At the ML-DD-RSH-CAM level, the point defect V_P in Sr3Ga2P4 (space group Pnnm, orthorhombic) (remark: further charges may be stable) shows a transition level above valence band (+1/0) of 0.98 eV.